A machine-learned model estimated all of the following values to approximate the stated functional; they are not calculations or measurements. Some random noise has been added.

Based on ML-estimated DFT-HSE06, the binding energy of the complex for neutral pair from neutral constituents (positive = bound) for S on Si's site next to interstitial F in diamond cubic Si (Fd-3m) is estimated at about 1.6 eV.
With ML-estimated DFT-HSE06, the Eb (neutral defects, positive if bound) for substitutional Re on the Ti site paired with an O vacancy in tetragonal SrTiO3 is 1.3 eV.
The ML-estimated DFT-r2SCAN functional places the work of adhesion (energy per area to part the interface into relaxed surfaces, leaving the impurity where the energy is lower) for B-terminated ScB2 (11-21) covered first with sulfur impurities at 6.0e14 cm⁻² and then with Cd (0001) (remark: not checked against measurements) at 0.5 J m⁻².
Question: For interstitial F next to interstitial Fe in cubic Y2O3 (Ia-3), what is the binding energy of the complex (neutral defects, energy released on pairing) in ML-estimated DFT-HSE06? Answer: about 3.31 eV.
What does ML-estimated DFT-HSE06 give for the binding energy (positive if they attract) (between neutral defects) of the zirconium–tungsten complex (Zr_{i}–W_{Ge}) in Ge? 1.9 eV.
Applied to Bi (0001)/baddeleyite-structured ZrO2 (-111) with 7.5 atoms/nm² of fluorine between film and substrate (remark: not checked against measurements), ML-estimated DFT-r2SCAN gives the relaxed film-substrate work of separation as about 1.02 J m⁻².
The interface segregation energy (lowest-energy interface site minus semiconductor bulk site) obtained with ML-estimated DFT-r2SCAN for the nitrogen-on-Si substitution at the interface of Si (111) with an overlayer of Au (fcc) (remark: an idealized interface) is -1.6 eV.
